Values estimated by a neural network for real and hypothetical materials:

We ran ML-r²SCAN+rVV10 on Fm-3m CaF2(111) on Pm-3m NbO(100) (remark: this method failed a lab check) and found that its W_sep is 1.2 J/m2.
We ran ML-HSE06 on a learned potential's paths on Va_Mg migration in hexagonal MgS [#186] (ion charge: 2, path: the easiest) and found that its activation barrier for hopping is 0.8 eV.
We ran ML-DFT (r2SCAN) on tetragonal Rb2CuF6 (103) [#139] and found that its specific surface energy is 0.2 J/m2.
We ran ML-r²SCAN+rVV10 on triclinic C16H32In2N4 [#2] and found that its mh* is 5 m₀.
When the (411) surface of Sc3CO2 [Immm] is calculated with ML-r²SCAN+rVV10, the work function Φ is 2.1 eV.
We ran ML-DFT (r2SCAN) on cubic RhSbAs (210) [#198] and found that its specific surface energy is 1.1 J/m2.
We ran ML-HSE06 on a learned potential's paths on migration of the S interstitial in orthorhombic La2YCuS5 [#62] (path: the easiest) and found that its activation barrier for hopping is 0.5 eV.
We ran ML-DFT (r2SCAN) on Ca3V on amorphous HfO2 (remark: a learned potential made the glass) and found that its W_sep (unrelaxed) is 3.0 J/m2.
When trigonal SrGe(AsO4)2 [#147] is calculated with ML-DFT (r2SCAN), the estimated Eg is 3.9 eV.
We ran ML-DFT (r2SCAN) on PdAu3H [P4/nmm] and found that its formation enthalpy is 0.0 eV per atom.
When Ni(111) bonded to B-type pentoxide-structured Ta2O5(100) is calculated with ML-r²SCAN+rVV10 (remark: this method failed a lab check), the W_sep is 1.2 J/m2.
We ran ML-DFT (r2SCAN) on cubic Zr3Ga (321) [#223] and found that its specific surface energy is 1.8 J/m2.
We ran ML-r²SCAN+rVV10 on a-S0.54As0.46 (remark: a learned potential made the glass) and found that its gravimetric density is 3.3 g/cm3.
We ran ML-hybrid DFT (HSE06) on Ba3ScPO13 [P-1] and found that its static dielectric constant κ is 11.
When amorphous aluminum-germanium-selenium (50 at.% Al, 10 at.% Ge and 40 at.% Se) is calculated with ML-r²SCAN with HSE06's shift (remark: a learned potential made the glass; this method failed a lab check), the estimated Tauc band gap is 1.9 eV.
When monoclinic SrMg7Ta4Sb12Pd12 [#9] is calculated with ML-DFT (r2SCAN), the formation enthalpy is -0.6 eV per atom.
When monoclinic Pu6Ga4TcPbO19 [#8] is calculated with ML-r²SCAN and PBEsol+U, the static dielectric constant κ is 30.
We ran ML-hybrid DFT (HSE06) on rhombohedral K3Mg3UBrO7 [#148] and found that its estimated Eg is 3.8 eV.
When orthorhombic RaHoInO4 [#26] is calculated with ML-hybrid DFT (HSE06) (remark: 4f levels left out), the estimated Eg is 3.9 eV.
We ran ML-hybrid DFT (HSE06) on orthorhombic CrPO4 (112) [#63] (from the bulk band edges) and found that its valence band maximum below the vacuum level is 8.6 eV.
We ran ML-r²SCAN with HSE06's shift on amorphous Zr75Na11Al10B4 oxide (remark: a learned potential made the glass; this method failed a lab check) and found that its estimated Tauc band gap is 5.2 eV.
We ran ML-hybrid DFT (HSE06) on trigonal Rb3As2Br3Cl6 [#150] and found that its estimated Eg is 2.9 eV.
When Ni(H2PO2)2·6H2O [C2/c] is calculated with ML-DFT (r2SCAN), the high-frequency dielectric constant ε∞ (r2SCAN) is 2.4.
We ran ML-r²SCAN+rVV10 with HSE06 band edges on tetragonal LaSF(001) deposited on cubic BAs(100) and found that its valence-band offset (LaSF minus BAs) is -2.4 eV.
When monoclinic Sc5NbN4 [#12] is calculated with ML-DFT (r2SCAN), the elastic shear modulus is 106 GPa.
We ran ML-r²SCAN+rVV10 on a-Si0.87Al0.08B0.05Ox (remark: a learned potential made the glass) and found that its energy of formation ΔEf is -3.0 eV per atom.
When Pd3B on diamond(111) is calculated with ML-r²SCAN with HSE06 band edges (remark: this method failed a lab check), the ΦBn is 4.2 eV.
We ran ML-DFT (r2SCAN) on Ir in Au at 550 K and found that its ΔG_seg at grain boundaries is -0.1 eV.
When the interface of Ge0.875Si0.125 with Ge (substrate: GaAs(001)) is calculated with ML-HSE06 with spin–orbit coupling (remark: this method failed a lab check), the valence-band offset (Si0.125Ge0.875 minus Ge) is -0.1 eV.
We ran ML-DFT (r2SCAN) on monoclinic GaSi3N5 [#12] and found that its conduction-band effective mass is 0.6 m₀.
When the NbNi3/AlP(001) contact is calculated with ML-DFT (r2SCAN), the γ_int is 0.8 J/m2.
We ran ML-r²SCAN+rVV10 on orthorhombic La2AuSb (111) [#63] and found that its specific surface energy is 0.9 J/m2.